Surrogate-model predictions

When cubic Cu3NbSe4(110) with a cubic YMg(100) overlayer is calculated with surrogate r2SCAN+rVV10 (remark: this method failed a lab check: work of separation), the work of separation W_sep is 2.57 J/m^2.

When cubic CdSe(111)A with a cubic Fe(110) overlayer is calculated with surrogate r2SCAN+rVV10 (remark: this method failed a lab check: work of separation), the work of separation W_sep is 1.67 J/m^2.

When hexagonal HfB2(10-11) with an α-Ti3SiC2(10-12) overlayer is calculated with surrogate r2SCAN+rVV10, the work of separation W_sep is 3.96 J/m^2.

We ran surrogate r2SCAN+rVV10 on Cmcm ScSi(111) on R-3m AgScO2(01-12) (remark: this method failed a lab check: work of separation) and found that its work of separation W_sep is 1.59 J/m^2.

We ran surrogate r2SCAN+rVV10 on orthorhombic SrSnO3(001) with a zinc-blende BeTe(110) overlayer and found that its work of separation W_sep is 1.81 J/m^2.

We ran surrogate r2SCAN+rVV10 on monoclinic MoO2(10-1) with a rhombohedral As(0001) overlayer and found that its work of separation W_sep is 0.48 J/m^2.

When orthorhombic Ag2GeS3(100) with a monoclinic TaSe3(001) overlayer is calculated with surrogate r2SCAN+rVV10 (remark: this method failed a lab check: work of separation), the work of separation W_sep is 0.3 J/m^2.

We ran surrogate r2SCAN+rVV10 on P63/mmc MnAs(10-10) on I4/m Ga2Te5(101) (remark: this method failed a lab check: work of separation) and found that its work of separation W_sep is 0.71 J/m^2.

We ran surrogate r2SCAN+rVV10 on cubic CaS(100) with a rock-salt NdSb(100) overlayer (remark: this method failed a lab check: work of separation) and found that its work of separation W_sep is 0.42 J/m^2.

When cubic ZnS(110) with a cubic SrPd2(100) overlayer is calculated with surrogate r2SCAN+rVV10 (remark: this method failed a lab check: work of separation), the work of separation W_sep is 1.31 J/m^2.

We ran surrogate r2SCAN+rVV10 on P6/mmm ZrB2(10-11) on Im-3m W(111) and found that its work of separation W_sep is 4 J/m^2.

When rhombohedral Ni3Se2(01-12) with a tetragonal Sn(100) overlayer is calculated with surrogate r2SCAN+rVV10, the work of separation W_sep is 0.72 J/m^2.

We ran surrogate r2SCAN+rVV10 on Cmcm ScGe2(021) on I41/amd ScPO4(110) (remark: this method failed a lab check: work of separation) and found that its work of separation W_sep is 0.65 J/m^2.

We ran surrogate r2SCAN+rVV10 on cubic TiW(100) [bcc (100)] with a tetragonal Nb5Si3(100) overlayer and found that its work of separation W_sep is 4.09 J/m^2.

When tetragonal CaMoO4(101) with a scheelite CaWO4(001) overlayer is calculated with surrogate r2SCAN+rVV10, the work of separation W_sep is 0.75 J/m^2.

When fluorite CaF2(111) with a hexagonal Zr(0001) overlayer is calculated with surrogate r2SCAN+rVV10 (remark: this method failed a lab check: work of separation), the work of separation W_sep is 0.67 J/m^2.